Formula & Functional & Remark & Work of separation [J/m^2] \\
\hline
CuZn(110) on Ti-ended Ti2SC(0001) (211 MAX structure) & ML-r²SCAN+rVV10 & this method failed a lab check & 3.92 \\
C49-structured TiSi$_2$(010) covered by TiAl(101) & ML-r²SCAN+rVV10 & this method failed a lab check & 3.38 \\
Ag(111) on B-ended W2B(001) (CuAl2 structure) & ML-r²SCAN+rVV10 & this method failed a lab check & 2.38 \\
CuPd(110) on MgTiO3(10−14) (ilmenite structure) & ML-r²SCAN+rVV10 & this method failed a lab check & 1.07 \\